Estimates from a network trained on simulations (not first-principles results):

Calculations on Fm-3m Ar(100) on Pa-3 CuS2(100) with ML-r2SCAN+rVV10 (remark: this method failed a lab check) yield an interface separation energy of 0.2 J/m².
Calculations on SiO2(10-10) [P3221] with a Cu(100) [Fm-3m] overlayer with ML-r2SCAN+rVV10 (remark: this method failed a lab check) yield an interface separation energy of 2.0 J/m².
Calculations on B6O(0001) [R-3m] with a KSmS2(10-14) [R-3m] overlayer with ML-r2SCAN+rVV10 (remark: this method failed a lab check) yield an interface separation energy of 1.3 J/m².
With ML-r2SCAN+rVV10, we obtain for I4/m Nb21S8(110) on Fm-3m TiN(100) (remark: this method failed a lab check) an interface separation energy of 2.8 J/m².
Calculations on PbSe(110) [Fm-3m] with a La(0001) [P63/mmc] overlayer with ML-r2SCAN+rVV10 (remark: this method failed a lab check) yield an interface separation energy of 1.9 J/m².
With ML-r2SCAN+rVV10, we obtain for BaF2(110) [Fm-3m] with a BP(110) [F-43m] overlayer, lattice match 2 (remark: this method failed a lab check) an interface separation energy of 0.2 J/m².
Calculations on Sc2O2S(0001) [P63/mmc] with a ZnO(11-20) [P63mc] overlayer with ML-r2SCAN+rVV10 (remark: this method failed a lab check) yield an interface separation energy of 1.4 J/m².
With ML-r2SCAN+rVV10, we obtain for PtSi(011) [Pnma] with a HfMo2(110) [Fd-3m] overlayer (remark: this method failed a lab check) an interface separation energy of 4.2 J/m².